Neural-network predictions for known or invented materials.

- monoclinic O1 Sr3 Te2 (C2/c, monoclinic): ML-r2SCAN meta-GGA mean lattice thermal conductivity with one isotope of each element at 300 K by the Boltzmann equation in r2SCAN 1.5 W/(m K)
- monoclinic Br1 H1 Mn1 O1 (C2/m, monoclinic), 300 K: ML-r2SCAN+U isotopically pure lattice thermal conductivity 2.6 W/(m K)
- AgGaSiS4 (I-4): ML-r2SCAN+rVV10 mean lattice thermal conductivity with one isotope of each element at 300 K by the Boltzmann equation in r2SCAN 2.7 W/(m K)
- monoclinic Al1 Na1 O8 S2 (C2/c, monoclinic), 300 K: ML-r2SCAN meta-GGA isotopically pure lattice thermal conductivity 2.1 W/(m K)
- trigonal Mg2 Ni1 Se3 (P3₁, trigonal), temperature: 300: ML-r2SCAN meta-GGA mean lattice thermal conductivity with one isotope of each element at 300 K by the Boltzmann equation in r2SCAN 4 W/(m K)
- monoclinic Au1 Ge1 K1 S3 (P2₁/c, monoclinic), 300 K: ML-r2SCAN meta-GGA isotopically pure lattice thermal conductivity 0.6 W/(m K)
- hexagonal La2 O2 S1 (P6₃/mmc, hexagonal), 300 K: ML-r2SCAN meta-GGA isotopically pure lattice thermal conductivity 10 W/(m K)
- YAsO3 (C2/c), temperature: 300: ML-r2SCAN meta-GGA mean lattice thermal conductivity with one isotope of each element at 300 K by the Boltzmann equation in r2SCAN 4 W/(m K)